Predictions of a model fitted to DFT for possibly hypothetical materials (not simulated directly).

Calculations on B2 C1 Ni1 Rh1 Y1 (No. 119) with ML-r2SCAN yield a C66 of 158.0 GPa.

Calculations on Li2 N3 Zr1 (No. 139) with ML-r2SCAN yield a C66 of 107.7 GPa.

With ML-r2SCAN, we obtain for F6 Ni1 Y1 (No. 2) a C66 of 28.6 GPa.

With ML-r2SCAN, we obtain for Ag5 Sr2 Te6 Y1 (No. 12) a C66 of 19.1 GPa.